Q: What does ML-r²SCAN give for a neutral V_In center in ordered In₀.₁₂₅Ga₀.₈₇₅N (space group Cm, #8) (μ_In at the In-rich limit)?
A: The defect formation energy is 5.78 eV.

Q: What does ML-HSE06+SOC give for ZnO/Al₀.₇₅In₀.₂₅N, strained to ZnO (0001) (remark: this method failed a lab check)?
A: The hole barrier from the first layer into the second is 0.25 eV.